compound, theory, remark, Schottky barrier to the conduction band [eV]
AuSb2 contact on AlSb(110), ML-r²SCAN with HSE06 band edges, this method failed a lab check, 1.03
Ni2Ga3 contact on diamond(110), ML-r²SCAN with HSE06 band edges, this method failed a lab check, 4.26
Sn4As3 on Si(001), ML-r²SCAN with HSE06 band edges, this method failed a lab check, 0.44
Nb3Au contact on AlAs(001), ML-r²SCAN with HSE06 band edges, this method failed a lab check, 0.80
PtSn on diamond(001), ML-r²SCAN with HSE06 band edges, this method failed a lab check, 4.59
ZrW2 contact on c-BN(110), ML-r²SCAN with HSE06 band edges, this method failed a lab check, 3.19
RhO2 contact on 6H-SiC(0001), ML-r²SCAN with HSE06 band edges, this method failed a lab check, 1.62
HfGa2 on GaP(001), ML-r²SCAN with HSE06 band edges, this method failed a lab check, 1.01